Machine-learning estimates, not calculations

## Fm-3m HfB12(110)/F-43m ZnS(100) stack
ML-estimated r2SCAN+rVV10 results
remark: this method failed a lab check: work of separation
work of separation: 1.9 J/m²